Task: estimate the ML-HSE06 hybrid DFT result for the (100) KTlIn₂Cl₈ surface (No. 82) (from the bulk band edges).
Answer: ionization potential (IP) 8.21 eV

Q: What does an ML model of the study of a defect (r2SCAN+rVV10, against HSE06's band edges, with one trapped carrier's self-interaction removed) give for the H interstitial in K₃Na₂In₄I₉ (No. 71) (remark: further charges may be stable)?
A: The defect formation energy at mid-gap under the most favorable growth conditions is 1.59 eV.

Q: What does ML-r2SCAN with hybrid band edges give for Nb₂O₅/AlGaAs₂ (remark: a learned potential made the glass; this method failed a lab check)?
A: The electron tunneling barrier is -0.23 eV.

Q: What does ML-r2SCAN meta-GGA give for CsTl(SO₄)₂ (No. 147) (remark: without LO-TO splitting)?
A: The top zone-centre optical mode is 1246 cm-1.